Estimates for ideal, clean interfaces

Crystal, Functional, Remark, Result
LiF (100) [Fm3̄m] on TiO₂ (100) [P4₂/mnm], ML-r²SCAN+rVV10, -, ideal work of separation (W_sep) 0.26 J m-2
Fe₃Si (110) [Fm3̄m] on Ga (001) [Cmce], ML-r²SCAN+rVV10, -, ideal work of separation (W_sep) 2.49 J m-2
YH₂ (111) [Fm3̄m] on Pt₆Si₅ (001) [P2₁/m], ML-r²SCAN+rVV10, -, ideal work of separation (W_sep) 2.86 J m-2
Rh (111) on a SrF₂ (110) substrate, ML-r²SCAN+rVV10, this method failed a lab check: a work of adhesion's change between two substrates, separation work 0.56 J m-2